In place of calculations or measurements, all entries below give a machine-learned model's estimate of what the named method would yield. Some random noise has been added.

Density functional theory with ML-r2SCAN puts the work of separation after relaxation for a film of Cu(111) on BaO-ended BaZrO3(001) (cubic perovskite structure) with an amount of H equivalent to 0.60 ML at the interface (remark: not checked against measurements) at 0.9 J/m².
The ML-HSE06 data give the neutral binding energy (referenced to the two isolated neutral defects, positive if pairing is favoured) for an extra W atom between lattice sites paired with Se substituting for As at nearest-neighbour distance in zinc-blende AlAs as about -0.29 eV.
For reference, the ML-HSE06 complex binding energy (sum of the two neutral formation energies minus that of the neutral pair) for Si occupying one S site as a nearest neighbour of Ti occupying one Mo site in bulk 2H-MoS2 is 0.1 eV.
Checked the ML-r2SCAN segregation energy (best interface site versus semiconductor bulk, negative values favour pile-up) for a substitutional B atom at the junction of Pt2Ge (Fe2P type) and Si(111) (remark: an idealized interface) and got about -0.1 eV.
ML-HSE06 | an interstitial O atom and substitutional Ge on the N site on neighbouring sites in orthorhombic Si2N2O | binding energy (separated minus paired, all defects neutral) | 2.02 eV
For a system consisting of an extra Ag atom between lattice sites and H substituting for Te on neighbouring sites in zinc-blende ZnTe, the ML-HSE06 binding energy (cost of moving the two defects far apart, all species neutral) is 1.5 eV.
According to ML-r2SCAN+rVV10, the relaxed separation work (lower of the values for leaving the impurity on the film or on the substrate) for the Ir(111)-on-Ti-ended 211 MAX-type Ti2AlN(0001) interface carrying S at a coverage of 0.56 ML (remark: this method has passed no lab check, and failed one on pairs that react) equals 1.1 J/m2.
If ML-r2SCAN+rVV10 is used for the Cu(001)/fluorite-type CaF2(111) stack with a sheet density of 3.9e14 B atoms per cm² between the layers (remark: this method failed a lab check: a work of adhesion's change between two substrates), the resulting work of separation after relaxation is 0.5 J/m².
For the interface segregation energy (referenced to the dopant inside the semiconductor, negative if the best interface site attracts it) for S on the Si sublattice located at the Si(110)/Ti2AlN (MAX phase) boundary (remark: an idealized interface), the ML-r2SCAN value is about -3.2 eV.
Note that the ML-r2SCAN interfacial segregation energy for one B atom in place of a host Si atom located at the Si(110)/Ti2Pd (relaxed from COD 1522585) boundary (remark: an idealized interface) is -0.9 eV.
Turning to SiGe (F-43m) containing a single Mn interstitial and Ba substituting for Ge as nearest neighbours, the ML-HSE06 pair dissociation energy (energy needed to split the neutral pair into isolated neutral defects) amounts to 2.43 eV.
Within the ML-HSE06 approximation, the binding energy for interstitial Nb adjacent to S substituting for Te in CdTe (remark: all defects neutral) takes the value about 0.3 eV.
With the ML-r2SCAN functional, the best-site segregation energy for an interface between amorphous Y0.8Al0.2O1.5 and Si(001) containing substitutional Al (remark: an idealized interface; a learned potential made the glass) works out to -1.09 eV.
In ML-r2SCAN, the relaxed interfacial work of separation associated with NiAl(110) on K-ended cubic perovskite-type KMgF3(001) with 5.3 atoms of C per square nanometre where the two meet (remark: not checked against measurements) is 0.4 J/m2.
The total cluster binding energy obtained with ML-HSE06 for a complex of one vacancy and one Se and one Be on adjoining lattice sites in Ge (Fd-3m) (remark: all defects neutral) is 3.44 eV.
If you need the impurity-modified work of separation for the Sn(100)/C54-type TiSi2(001) stack with 2.6e14 atoms/cm² of Cr between the layers (remark: this method has passed no lab check, and failed one on pairs that react), ML-r2SCAN+rVV10 gives 2.02 J/m².
